Compound	Theory	Remark	Result
junction between In0.1875Al0.125Ga0.6875As and In0.125Ga0.875As0.375P0.625 on a (001) GaAs substrate	ML-HSE06 + spin-orbit coupling	this method failed a lab check	conduction-band offset (In0.125Ga0.875As0.375P0.625 minus In0.1875Al0.125Ga0.6875As) 0.28 eV
junction between ZnxCd1−xSe (x = 0.1875) and In0.25Al0.75As0.1875Sb0.8125 on a (110) InP substrate	ML-HSE06 + spin-orbit coupling	this method failed a lab check	conduction-band offset (In0.25Al0.75As0.1875Sb0.8125 minus Zn0.1875Cd0.8125Se) 0.82 eV
junction between InxGa1−xAs (x = 0.5) and Zn0.5625Cd0.3125Mg0.125S0.625Se0.375 on a (001) GaAs substrate	ML-HSE06 + spin-orbit coupling	this method failed a lab check	conduction-band offset (Zn0.5625Cd0.3125Mg0.125S0.625Se0.375 minus In0.5Ga0.5As) 0.31 eV
junction between InxGa1−xAs (x = 0.375) and InAs1−xPx (x = 0.3125) on a (001) Al0.75Ga0.25As substrate	ML-HSE06 + spin-orbit coupling	this method failed a lab check	conduction-band offset (InAs0.6875P0.3125 minus In0.375Ga0.625As) -0.12 eV